Surrogate-model predictions

{"formula": "c-Si", "case": "interstitial Li with F at an interstitial site as its nearest neighbour", "xc": "ML-predicted HSE06", "E_B (neutral) [eV]": 1.57}
{"formula": "zinc-blende CdTe", "sg": "F-43m", "case": "single N atom replacing Te and the As-on-Te substitution side by side", "xc": "ML-estimated HSE06", "binding energy of the pair in charge state -2 [eV]": -0.17}
{"formula": "rock-salt MgO", "case": "Sr occupying one Mg site directly beside Li on the Mg sublattice", "xc": "estimated HSE06", "fixed-charge binding energy for Li_Mg(+1) + Sr_Mg(+1) → Li_Mg–Sr_Mg(+2) [eV]": 0.87}
{"formula": "β-Si3N4", "case": "first-neighbour pair formed by the N monovacancy and Cd substituting for Si", "xc": "surrogate HSE06", "complex binding energy, Cd_Si(0) + v_N(+1) → Cd_Si–v_N(+1) [eV]": 3.78}